# Surrogate-model predictions for known or invented materials (not calculations)

ML-r2SCAN predicts that tetragonal La4AgAl(101) in P4/mmm has an electron work function of 2.83 eV. ML-HSE06 predicts that trigonal Bi3PO4 in P-3m1 has a high-frequency dielectric constant of 6.19.